Surrogate-model predictions

ZrTe5(010) grown on Ir(110)
functional: ML-r2SCAN+rVV10
separation work: 1.98 J/m^2